Estimates for ideal, clean interfaces

ML-predicted r2SCAN+rVV10 run on monoclinic TaTe₂(20-1)/hexagonal Hf(10-11) finished: ideal work of separation = 2 J m-2